Estimated by a model fitted to DFT

crystal	system	method	remark	position of the +4/+3 level above the VBM [eV]
m-HfO2	Cu_i defect immediately neighbouring one Cu atom in an interstitial position	ML-predicted HSE06	shallow levels aren't counted	1.85